Machine-learning estimates, not calculations

Q: What does ML-r2SCAN+rVV10 give for a film of Y₂C (0001) [R3̄m] on TiO₂ (100) [P4₂/mnm] (remark: this method failed a lab check: work of separation)?
A: The work of separation is 2.53 J/m².

Task: estimate the ML-r2SCAN+rVV10 result for a film of Be (0001) [P6₃/mmc] on Gd₂BiO₂ (001) [I4/mmm].
Answer: work of separation 2.38 J/m²

Q: What does ML-r2SCAN+rVV10 give for Pm-3m NbRh3(111) on Pnma LaGaO3(110) (remark: this method failed a lab check: work of separation)?
A: The work of separation is 1.94 J/m².

Task: estimate the ML-r2SCAN+rVV10 result for P4/nmm SrHCl(001) on P43212 ZnP2(001).
Answer: work of separation 0.19 J/m²

Q: What does ML-r2SCAN+rVV10 give for a film of Au₂O₃ (100) [Fdd2] on PbTiO₃ (100) [P4mm]?
A: The work of separation is 1.14 J/m².

Task: estimate the ML-r2SCAN+rVV10 result for a Ca (001) coating on N-terminated TaN (112̄1) (ε-TaN type) (remark: this method has passed no lab check, and failed one on pairs that react).
Answer: work of separation 2.41 J/m²

Q: What does ML-r2SCAN+rVV10 give for Pnma ZrGe(001) on P63mc InN(10-10) (remark: this method failed a lab check: work of separation)?
A: The work of separation is 1.9 J/m².

Task: estimate the ML-r2SCAN+rVV10 result for a film of Pt (111) [Fm3̄m] on AlP (111)A [F4̄3m] (remark: this method failed a lab check: work of separation).
Answer: work of separation 3.33 J/m²

Q: What does ML-r2SCAN+rVV10 give for a film of SrTiN₂ (001) [P4/nmm] on SiS₂ (110) [Ibam]?
A: The work of separation is 0.32 J/m².

Q: What does ML-r2SCAN+rVV10 give for I-42d AgGaS2(101) on C2/m Sb2AsS2(20-1)?
A: The work of separation is 0.44 J/m².

Task: estimate the ML-r2SCAN+rVV10 result for a film of Mo₃Ge (100) [Pm3̄n] on Zr₃Ge (100) [P4₂/n].
Answer: work of separation 4.03 J/m²

Task: estimate the ML-r2SCAN+rVV10 result for a film of TiAl₃ (112) [I4/mmm] on CoPt (100) [P4/mmm].
Answer: work of separation 4.07 J/m²

Q: What does ML-r2SCAN+rVV10 give for P63/mmc Na3As(0001) on R-3m Ba3V2O8(0001)?
A: The work of separation is 0.83 J/m².

Task: estimate the ML-r2SCAN+rVV10 result for a film of NiSb (0001) [P6₃/mmc] on C (111) [Fd3̄m] (remark: this method failed a lab check: work of separation).
Answer: work of separation 4.21 J/m²

Q: What does ML-r2SCAN+rVV10 give for a film of CaAg (001) [Cmcm] on InSe (0001) [R3m] (remark: this method failed a lab check: work of separation)?
A: The work of separation is 0.99 J/m².

Q: What does ML-r2SCAN+rVV10 give for Pm-3m NbO(100) on F-43m CdS(110) (remark: this method failed a lab check: work of separation)?
A: The work of separation is 1.99 J/m².

Q: What does ML-r2SCAN+rVV10 give for a film of BaZrN₂ (001) [P4/nmm] on Sc₂O₂S (0001) [P6₃/mmc]?
A: The work of separation is 0.68 J/m².

Task: estimate the ML-r2SCAN+rVV10 result for a film of ZrSi₂ (010) [Cmcm] on Co₂B (101) [I4/mcm].
Answer: work of separation 4.44 J/m²

Q: What does ML-r2SCAN+rVV10 give for Fd-3m Fe3O4(100) on R-3m Ti8C5(01-12)?
A: The work of separation is 3.67 J/m².

Q: What does ML-r2SCAN+rVV10 give for I41md NbAs(001) on P63mc CdS(11-20) (remark: this method failed a lab check: work of separation)?
A: The work of separation is 2.32 J/m².

Task: estimate the ML-r2SCAN+rVV10 result for NiAl(110) on ScN(001) (rock salt structure) (remark: this method failed its lab check).
Answer: work of separation 1.23 J/m²

Q: What does ML-r2SCAN+rVV10 give for Fm-3m NiO(100) on F-43m ZnSe(100)?
A: The work of separation is 0.94 J/m².

Task: estimate the ML-r2SCAN+rVV10 result for a film of PtIn₂ (110) [Fm3̄m] on Ti₃AlC₂ (0001) [P6₃/mmc].
Answer: work of separation 3.17 J/m²

Task: estimate the ML-r2SCAN+rVV10 result for a film of ScB₂ (0001) [P6/mmm] on MgB₂ (101̄1) [P6/mmm].
Answer: work of separation 3.68 J/m²

Q: What does ML-r2SCAN+rVV10 give for Fdd2 Y3Ge5(010) on P-3m1 BaMg2As2(10-11) (remark: this method failed a lab check: work of separation)?
A: The work of separation is 0.74 J/m².

Task: estimate the ML-r2SCAN+rVV10 result for a film of ScPt₃ (100) [Pm3̄m] on Sc₂C (101̄0) [P3̄m1].
Answer: work of separation 3.65 J/m²

Q: What does ML-r2SCAN+rVV10 give for a film of TbAs (100) [Fm3̄m] on ThRh₃ (111) [Pm3̄m]?
A: The work of separation is 2.48 J/m².

Task: estimate the ML-r2SCAN+rVV10 result for a film of Ba₂PbO₄ (001) [I4/mmm] on BaZnF₄ (010) [Cmc2₁].
Answer: work of separation 0.76 J/m²

Q: What does ML-r2SCAN+rVV10 give for an Al₃Sc (111) coating on orthorhombic perovskite-type LaInO₃ (010) (remark: this method failed a lab check: a work of adhesion's change between two substrates)?
A: The work of separation is 2.82 J/m².

Q: What does ML-r2SCAN+rVV10 give for a film of FePt (100) [P4/mmm] on AgCl (100) [Fm3̄m] (remark: this method failed a lab check: work of separation)?
A: The work of separation is 1.49 J/m².

Task: estimate the ML-r2SCAN+rVV10 result for an Al (111) coating on B-type pentoxide-type Ta₂O₅ (110) (remark: this method failed a lab check: a work of adhesion's change between two substrates).
Answer: work of separation 1.19 J/m²

Task: estimate the ML-r2SCAN+rVV10 result for P21/m Nb2Se3(10-1) on P-3m1 PtSe2(0001).
Answer: work of separation 0.35 J/m²